Surrogate-model predictions for real and hypothetical materials

AgPt2 [P21/c]
functional: ML-r2SCAN
ρ_0λ product: 10 ×10⁻¹⁶ Ω m²

NiIn3 [#129]
functional: ML-r2SCAN
ρ_0λ product: 11 ×10⁻¹⁶ Ω m²

La9Co14Cu7Rh12 [P4/mmm]
functional: ML-r2SCAN
ρ_0λ product: 27 ×10⁻¹⁶ Ω m²

Ti4CuBi2 [#140]
functional: ML-r2SCAN
ρ_0λ product: 34 ×10⁻¹⁶ Ω m²

TiRhPtAu [#115]
functional: ML-r2SCAN
ρ_0λ product: 28 ×10⁻¹⁶ Ω m²

Zr3CuAl2 [#123]
functional: ML-r2SCAN
ρ_0λ product: 14 ×10⁻¹⁶ Ω m²

AgCuO2 [P2/m]
functional: ML-r²SCAN+U
ρ_0λ product: 22 ×10⁻¹⁶ Ω m²

Y5Bi4Se [#141]
functional: ML-r²SCAN+rVV10
ρ_0λ product: 39 ×10⁻¹⁶ Ω m²

Y4Se3S [R-3m]
functional: ML-r2SCAN
ρ_0λ product: 16 ×10⁻¹⁶ Ω m²

La4ScTe5 [R-3m]
functional: ML-r²SCAN+rVV10
ρ_0λ product: 17 ×10⁻¹⁶ Ω m²

Ce2Zn4Co18Ir5Pt15 [#123]
functional: ML-r2SCAN
ρ_0λ product: 17 ×10⁻¹⁶ Ω m²

Ba5Y3 [#65]
functional: ML-r2SCAN
ρ_0λ product: 46 ×10⁻¹⁶ Ω m²

Nb2Co2Pt [#127]
functional: ML-r2SCAN
ρ_0λ product: 22 ×10⁻¹⁶ Ω m²

VW4Hf3 [#123]
functional: ML-r2SCAN
ρ_0λ product: 8 ×10⁻¹⁶ Ω m²

Ta2Mo2C3 [R-3m]
functional: ML-r2SCAN
ρ_0λ product: 12 ×10⁻¹⁶ Ω m²

IrAuAg2 [R3m]
functional: ML-r2SCAN
ρ_0λ product: 11 ×10⁻¹⁶ Ω m²